Neural-network predictions for materials that may not exist (not simulated directly):

Task: estimate the ML-r²SCAN+rVV10 with HSE06 band edges result for palladium tetrafluoride (010) with a hexagonal gallium nitride (10-10) overlayer.
Answer: valence offset (film less substrate) 0.99 eV

Q: What does ML-r²SCAN+rVV10 with HSE06 band edges give for P4/nmm NdOBr(001) on F-43m GaSb(110) (remark: 4f levels left out)?
A: The valence offset (film less substrate) is -3.16 eV.

Task: estimate the ML-r²SCAN+rVV10 with HSE06 band edges result for Ca$_{5}$P$_{3}$O$_{12}$F (10-11) with a copper indium diselenide (110) overlayer.
Answer: valence offset (film less substrate) 3.17 eV

Task: estimate the ML-r²SCAN+rVV10 with HSE06 band edges result for lead sesquioxide (100) with a lutetium titanate (100) overlayer.
Answer: valence offset (film less substrate) -0.72 eV

Task: estimate the ML-r²SCAN+rVV10 with HSE06 band edges result for trigonal silica (10-11) with a MgAl$_{2}$C$_{2}$ (10-11) overlayer, lattice match 2.
Answer: valence offset (film less substrate) 4.25 eV

Q: What does ML-r²SCAN+rVV10 with HSE06 band edges give for barium aluminate (0001) with a sodium telluride (111) overlayer?
A: The valence offset (film less substrate) is 2.45 eV.

Task: estimate the ML-r²SCAN+rVV10 with HSE06 band edges result for aluminum nitride (11-20) with a boron suboxide (0001) overlayer.
Answer: valence offset (film less substrate) 0.85 eV

Q: What does ML-r²SCAN+rVV10 with HSE06 band edges give for P-3m1 MgI2(0001) on Fm-3m NaF(100)?
A: The valence offset (film less substrate) is 1.90 eV.

Task: estimate the ML-r²SCAN+rVV10 with HSE06 band edges result for germanium (110) with a copper tantalum telluride (110) overlayer.
Answer: valence offset (film less substrate) -0.69 eV

Q: What does ML-r²SCAN+rVV10 with HSE06 band edges give for AlGaN$_{2}$ (100) [wurtzite (11-20)] with a bismuth telluride (0001) overlayer?
A: The valence offset (film less substrate) is 0.91 eV.

Q: What does ML-r²SCAN+rVV10 with HSE06 band edges give for tin dioxide (110) with a monoclinic gallium oxide (100) overlayer?
A: The valence offset (film less substrate) is 0.50 eV.

Q: What does ML-r²SCAN+rVV10 with HSE06 band edges give for RuAl$_{2}$ (111) with a LiAlGe (100) overlayer?
A: The valence offset (film less substrate) is -0.28 eV.